Values estimated by a neural network for real and hypothetical materials:

When the Cu(I) alloy at 400 K is calculated with ML-r²SCAN, the free energy of segregation to grain boundaries is -1.32 eV.
We ran ML-r²SCAN on the W(Nb) alloy at 500 K and found that its free energy of segregation to grain boundaries is -0.36 eV.
We ran ML-r²SCAN on the Ni(Sb) alloy at 450 K and found that its free energy of segregation to grain boundaries is -0.76 eV.
We ran ML-r²SCAN on Mg in Ni at 800 K and found that its free energy of segregation to grain boundaries is -0.55 eV.
When the Co(Li) alloy at 400 K is calculated with ML-r²SCAN, the free energy of segregation to grain boundaries is -0.28 eV.
When the Au(Ga) alloy at 550 K is calculated with ML-r²SCAN, the free energy of segregation to grain boundaries is -0.29 eV.
When the Pt(Al) alloy at 700 K is calculated with ML-r²SCAN, the free energy of segregation to grain boundaries is 0.00 eV.
When the Al(Ir) alloy at 850 K is calculated with ML-r²SCAN, the free energy of segregation to grain boundaries is -0.62 eV.